Learned estimates of DFT results for possibly hypothetical materials (not first-principles results):

[ML-r2SCAN meta-GGA] Ti3Al4V3FePt (R3m): ΔH_f = -0.5 eV per atom
[ML-r2SCAN+rVV10] Nb2CuH33C24Br2O6 (Cm): ΔH_f = -0.3 eV per atom